Machine-learning estimates, not calculations

interface between Al<sub>3</sub>Sc(111) and Co-terminated cobalt monosilicide (111); ML-predicted r2SCAN+rVV10 (remark: this method has passed no lab check, and failed one on pairs that react); work of separation: 2.99 J/m²
titanium nitride (100) [Fm-3m]/YbPd(110) [Pm-3m]; ML-predicted r2SCAN+rVV10; work of separation: 1.5 J/m²
BaNbO<sub>3</sub>(100) [Pm-3m]/VFeSb(100) [F-43m]; ML-predicted r2SCAN+rVV10 (remark: this method failed a lab check: work of separation); work of separation: 2.21 J/m²
Fd-3m NdMg2(111) on P63/mmc Nb2GaC(0001); ML-predicted r2SCAN+rVV10; work of separation: 3.05 J/m²